Estimates for ideal, clean interfaces

Crystal  Method  Remark  Result
rhombohedral Ba2NF(10-14) on a cubic CdS(110) substrate  ML-r²SCAN+rVV10  -  interface separation energy 0.92 J/m2
RuAl(110) on BaO-ended BaTiO3(001) (cubic perovskite structure)  ML-r²SCAN+rVV10  this method failed a lab check: a work of adhesion's change between two substrates  work of interfacial separation per unit area 0.75 J/m2
hexagonal MoSe2(0001) on a rhombohedral KTbS2(10-14) substrate  ML-r²SCAN+rVV10  -  interface separation energy 0.28 J/m2
hexagonal TaB2(0001) on a rhombohedral RbHoO2(10-11) substrate  ML-r²SCAN+rVV10  this method failed a lab check: work of separation  interface separation energy 0.86 J/m2
Fd-3m LaMg2(100) on I4/mmm TiAl3(001)  ML-r²SCAN+rVV10  -  interface separation energy 2.31 J/m2
P6/mmm YSi2(11-20) on Cmcm YGe3(001)  ML-r²SCAN+rVV10  -  interface separation energy 1.7 J/m2
Fm-3m HfN(100) on I4/mmm TiGa3(112)  ML-r²SCAN+rVV10  -  interface separation energy 2.02 J/m2
Pnnm PtGe2(110) on Fd-3m Mg2GeO4(110)  ML-r²SCAN+rVV10  this method failed a lab check: work of separation  interface separation energy 1.67 J/m2
tetragonal NbAs(001) on a cubic Ti3AlN(110) substrate  ML-r²SCAN+rVV10  -  interface separation energy 4.46 J/m2
P4/mmm CoPt(001) on Pnma Cs2S(101)  ML-r²SCAN+rVV10  this method failed a lab check: work of separation  interface separation energy 0.57 J/m2
hexagonal Ti2GaN(0001) on a tetragonal Fe2B(001) substrate  ML-r²SCAN+rVV10  -  interface separation energy 5.47 J/m2
P4/mmm FePt(001) on Fd-3m YPt2(111)  ML-r²SCAN+rVV10  -  interface separation energy 3.75 J/m2